## Sr3As2O8 in R-3m, rhombohedral, (11-23) facet
ML-r2SCAN results
ionization energy: 6.50 eV

## PtGa2Te4 in I4/m, (101) surface
ML-r2SCAN results
ionization energy: 5.35 eV

## magnesium manganese selenide Mg6MnSe8 in C2/m, monoclinic, (11-1) facet
ML-r2SCAN results
ionization energy: 5.58 eV

## Rb2HfO3 in Pnma, (101) surface
ML-r2SCAN+rVV10 results
ionization energy: 3.34 eV

## Cs4Al6B3Se9 in P-1, triclinic, (011) facet
ML-r2SCAN+rVV10 results
ionization energy: 4.09 eV

## strontium beryllium arsenide SrBe2As2 in P-3m1, trigonal, (10-11) facet
ML-r2SCAN+rVV10 results
ionization energy: 3.63 eV

## SrGeOS2 in P2_12_12_1, orthorhombic, (100) facet
ML-r2SCAN results
ionization energy: 5.78 eV

## strontium cadmium zinc fluoride SrCdZnF6 in P4_2nm, tetragonal, (110) facet
ML-r2SCAN results
ionization energy: 7.81 eV

## K2Pd(CO3)2 in C2/m, monoclinic, (201) facet
ML-r2SCAN results
ionization energy: 4.62 eV

## GeSbAsO6 in P3, (0001) surface
ML-r2SCAN+rVV10 results
ionization energy: 6.20 eV

## AgCuGaBS4 in Pc, (010) surface
ML-r2SCAN+rVV10 results
ionization energy: 5.70 eV

## Sr2Br3F13 in P-1, (100) surface
ML-r2SCAN results
ionization energy: 7.96 eV

## K2TlBr3 in Immm, (101) surface
ML-r2SCAN+rVV10 results
ionization energy: 5.75 eV

## ThGe2O6 in C2/m, (20-1) surface
ML-r2SCAN results
ionization energy: 7.55 eV

## TaAs3O7 in P-1, triclinic, (1-11) facet
ML-r2SCAN+rVV10 results
ionization energy: 6.43 eV

## GeMnO4 in P21/c, (011) surface
ML-r2SCAN+U results
ionization energy: 7.89 eV

## CaLa2Al2ReO9 in C2/c, monoclinic, (010) facet
ML-r2SCAN+rVV10 results
ionization energy: 4.08 eV

## CdGeSbSe2I5 in P-1, triclinic, (010) facet
ML-r2SCAN+rVV10 results
ionization energy: 5.99 eV

## potassium mercury fluoride KHgF3 in Pmmm, orthorhombic, (001) facet
ML-r2SCAN results
ionization energy: 6.57 eV

## CuBrClO6 in P2_1, monoclinic, (10-1) facet
ML-r2SCAN+U results
ionization energy: 8.14 eV

## potassium tin fluoride KSn2F5 in I4/mcm, tetragonal, (102) facet
ML-r2SCAN+rVV10 results
ionization energy: 5.83 eV

## potassium telluride K2Te2 in Pbam, orthorhombic, (130) facet
ML-r2SCAN+rVV10 results
ionization energy: 3.57 eV

## C6H5N2Cl in P-1, triclinic, (11-1) facet
ML-r2SCAN+rVV10 results
ionization energy: 5.87 eV

## yttrium tantalum oxide YTa5O14 in Pnma, orthorhombic, (001) facet
ML-r2SCAN results
ionization energy: 7.08 eV

## lanthanum aluminum nitride LaAl4N5 in R3m, rhombohedral, (11-20) facet
ML-r2SCAN results
ionization energy: 3.74 eV

## nickel gallium oxide Ni7Ga2O10 in P-1, triclinic, (01-1) facet
ML-r2SCAN+U+rVV10 results
ionization energy: 5.35 eV

## Ba6In2Al3IrO15 in P-6m2, hexagonal, (11-22) facet
ML-r2SCAN results
ionization energy: 3.15 eV

## Al5As3Te3 in P-31m, trigonal, (0001) facet
ML-r2SCAN+rVV10 results
ionization energy: 4.86 eV

## beryllium tin telluride Be3SnTe4 in Pm, monoclinic, (001) facet
ML-r2SCAN+rVV10 results
ionization energy: 4.75 eV

## CdAl2GeN4 in P-6m2, hexagonal, (11-26) facet
ML-r2SCAN+rVV10 results
ionization energy: 5.10 eV

## calcium magnesium fluoride CaMg2F6 in P4_2/mnm, tetragonal, (001) facet
ML-r2SCAN results
ionization energy: 8.33 eV

## strontium zirconium oxide Sr2Zr7O16 in R-3, rhombohedral, (11-23) facet
ML-r2SCAN+rVV10 results
ionization energy: 6.55 eV